Surrogate-model predictions

When vanadium substituting for silicon paired with bismuth substituting for carbon in 4H-SiC (space group #186) is calculated with ML-HSE06 hybrid DFT, the binding energy (positive if they attract) (Bi_C(0) + vanadium_Si(-1) → Bi_C–vanadium_Si(-1)) is 1.27 eV. We ran estimated HSE06 hybrid DFT on tungsten substituting for hafnium paired with carbon substituting for oxygen in monoclinic HfO$_2$ and found that its binding energy (positive if they attract) (between neutral defects) is 3.41 eV. We ran ML-HSE06 hybrid DFT on lanthanum substituting for zinc paired with silver substituting for zinc in ZnO and found that its binding energy (positive if they attract) (Fermi level at the valence band's top) is -0.11 eV. When the sodium interstitial paired with germanium substituting for gallium in β-Ga$_2$O$_3$ (space group #12) is calculated with ML-HSE06 hybrid DFT, the binding energy (positive if they attract) (Ge_Ga(+1) + Na_i(+1) → Ge_Ga–Na_i(+2)) is -0.37 eV.